ML-r2SCAN+rVV10 with HSE06 band edges predicts that Bi (0001)/BaO-terminated cubic perovskite-structured BaZrO3 (001) has an n-type SBH of 2.84 eV.
ML-r2SCAN+rVV10 with HSE06 band edges gives Rh(111) on PbO(001) (litharge structure) an n-type SBH of 0.80 eV.
ML-r2SCAN+rVV10 with HSE06 band edges gives Ni (111)/fluorite-structured SrF2 (110) an n-type SBH of 3.96 eV.
ML-r2SCAN+rVV10 with HSE06 band edges gives Sn (100)/scheelite-structured CaWO4 (001) an n-type SBH of 1.16 eV.
ML-r2SCAN+rVV10 with HSE06 band edges gives K(110) on AlF3(11−20) (rhombohedral trifluoride structure) an n-type SBH of 1.25 eV.
ML-r2SCAN+rVV10 with HSE06 band edges predicts that W (110)/scheelite-structured CaWO4 (112) has an n-type SBH of 1.26 eV.
ML-r2SCAN+rVV10 with HSE06 band edges predicts that NiAl (110)/litharge-structured PbO (001) has an n-type SBH of 0.83 eV.
ML-r2SCAN+rVV10 with HSE06 band edges predicts that Cu (001)/zircon-structured YPO4 (100) has an n-type SBH of 3.47 eV.
ML-r2SCAN+rVV10 with HSE06 band edges gives Os (0001)/wolframite-structured InTaO4 (010) an n-type SBH of 1.75 eV.
ML-r2SCAN+rVV10 with HSE06 band edges predicts that Ni(111) on CaTiO3(001) (orthorhombic perovskite structure) has an n-type SBH of 0.29 eV.
ML-r2SCAN+rVV10 with HSE06 band edges predicts that Tl (0001)/ZrO2-terminated cubic perovskite-structured BaZrO3 (001) has an n-type SBH of 1.48 eV.
ML-r2SCAN+rVV10 with HSE06 band edges predicts that Ce (001)/scheelite-structured CaMoO4 (001) has an n-type SBH of 0.42 eV.
ML-r2SCAN+rVV10 with HSE06 band edges predicts that CuPd(110) on CeO2(111) (fluorite structure) has an n-type SBH of 0.86 eV.
ML-r2SCAN+rVV10 with HSE06 band edges predicts that Co (0001)/TiO2 (101) (anatase type) has an n-type SBH of 0.18 eV.
ML-r2SCAN+rVV10 with HSE06 band edges predicts that Ga (010)/orthorhombic perovskite-structured NaTaO3 (001) has an n-type SBH of 0.03 eV.
ML-r2SCAN+rVV10 with HSE06 band edges predicts that Os(0001) on MgTiO3(10−14) (ilmenite structure) has an n-type SBH of 1.38 eV.
ML-r2SCAN+rVV10 with HSE06 band edges predicts that Ni(001) on SrMoO4(112) (scheelite structure) has an n-type SBH of 0.99 eV.
ML-r2SCAN+rVV10 with HSE06 band edges predicts that Pt (001)/shcherbinaite-structured V2O5 (001) has an n-type SBH of 0.51 eV.
ML-r2SCAN+rVV10 with HSE06 band edges predicts that Ag (111)/B-type pentoxide-structured Nb2O5 (111) has an n-type SBH of 0.53 eV.
ML-r2SCAN+rVV10 with HSE06 band edges predicts that Ce (001)/ZrO2 (101) (tetragonal zirconia type) has an n-type SBH of 0.98 eV.
ML-r2SCAN+rVV10 with HSE06 band edges gives Rh(001) on Li2O(111) (antifluorite structure) an n-type SBH of 4.39 eV.
ML-r2SCAN+rVV10 with HSE06 band edges predicts that V (110)/GeO2 (110) (rutile type) has an n-type SBH of 0.45 eV.
ML-r2SCAN+rVV10 with HSE06 band edges gives NiAl (110)/β-YF3-structured YF3 (010) an n-type SBH of 3.55 eV.
ML-r2SCAN+rVV10 with HSE06 band edges gives Pt (111)/rock salt-structured BaO (110) an n-type SBH of 1.52 eV.